- triclinic C₃₅H₃₈O₅ (#1), H vacancy: ML-DFT-HSE06 (remark: further charges may be stable) (0/-1) charge transition level above the VBM 3.45 eV
- rhombohedral NaDyS₂ (#166): ML-r²SCAN+rVV10 mh* 0.99 mₑ
- (Al₂O₃)₀.₃₁₄(SiO₂)₀.₅₇₁(La₂O₃)₀.₁₁₄ glass: ML-DFT-HSE06 (remark: a learned potential made the glass) estimated bandgap with tail states 5.58 eV
- monoclinic Sr₃SbN (#12): ML-DFT-HSE06 estimated bandgap energy 1.20 eV
- (Ge,Ga)Ox-inserted amorphous SiO₂/HfO₂ (inserted cations: 50% Ge, 50% Ga): ML-DFT-r2SCAN (remark: a learned potential made the glass; this method failed a lab check; the HfO2 is largely crystalline) threshold voltage shift ΔVth 0.061 V
- AlO₁.₁₈₆N₀.₂₀₉ glass: ML-r²SCAN+rVV10 (remark: a learned potential made the glass) density (d) 3.14 g/cc
- trigonal LiY₂I₇ (#143): ML-DFT-r2SCAN modulus of rigidity (G) 4.80 GPa
- W(110) on ZnF2(100) (rutile structure): ML-r²SCAN+rVV10 with HSE06 band edges electron injection barrier 1.64 eV
- L12 ScRh₃(111) covered by D0a TaNi₃(010): ML-r²SCAN+rVV10 (remark: this method failed a lab check) work of separation (WoS) 4.78 J m⁻²
- monoclinic YSc₃Ga₄Cu₈O₁₆ (#8): ML-DFT-HSE06 estimated bandgap energy 2.87 eV
- Si₉Te₄₂Se₄₉ glass: ML-r²SCAN+D3 (remark: a learned potential made the glass) formation energy per atom -0.03 eV per atom
- perovskite PrRhO₃(011): ML-r²SCAN+rVV10 (remark: 4f levels left out) VBM depth below vacuum 4.01 eV
- MgTi3Se6 (P21/m), Mg and Ti on each other's sites, charge: 0: ML-r²SCAN+rVV10 energy cost of swapping two nearby atoms 0.24 eV
- trigonal CaBeAlSiSb (#156): ML-DFT-r2SCAN K0 60 GPa
- hexagonal HfCuPb (#186): ML-DFT-r2SCAN enthalpy of formation -0.03 eV per atom
- MnScN2 (Pmc21), (001) surface: ML-vdW-DF-cx surface energy per unit area 1.61 J m⁻²
- RhRu7 (P-6m2), (11-21) surface: ML-DFT-r2SCAN surface energy per unit area 3.10 J m⁻²
- orthorhombic Tl₂CdSnTe₄ (#70): ML-r²SCAN+rVV10 estimated bandgap energy 0.58 eV
- SiO₂ with a La₃Sb metal gate: ML-DFT-r2SCAN (remark: a learned potential made the glass) rigid work of separation 2.48 J m⁻²
- hexagonal WAl₅ (#182), paired Al-on-W and W-on-Al antisites, charge: 0: ML-DFT-r2SCAN energy cost of swapping two nearby atoms 2.42 eV
- monoclinic LaBe₂AsN(110) (#3): ML-DFT-r2SCAN surface energy per unit area 0.93 J m⁻²
- triclinic LaAl₃Te₆ (#2): ML-r²SCAN and r²SCAN+rVV10 εs 11.1
- triclinic La₇As₃W₄O₃₀ (#2): ML-DFT-r2SCAN estimated bandgap energy 3.82 eV
- BaMn2Bi2 (P-3m1), (0001) surface: ML-DFT-r2SCAN VBM depth below vacuum 3.25 eV